Estimated by a model fitted to DFT

At the ML-predicted r2SCAN+rVV10 level, Pnma Pt3Ge2(100) on Fd-3m MgCu2(110) shows an interfacial work of separation of 3.49 J/m^2. At the ML-predicted r2SCAN+rVV10 level, I-42d AgAlTe2(110) on I4/mmm Rb2HgO2(110) shows an interfacial work of separation of 0.32 J/m^2. According to ML-predicted r2SCAN+rVV10, a hexagonal TaSi2(10-10)/cubic ZrOS(110) junction (remark: this method failed a lab check: work of separation) has an interfacial work of separation of 1.66 J/m^2. At the ML-predicted r2SCAN+rVV10 level, I4/mmm In(001) on I4/mmm WSi2(110) shows an interfacial work of separation of 1.78 J/m^2.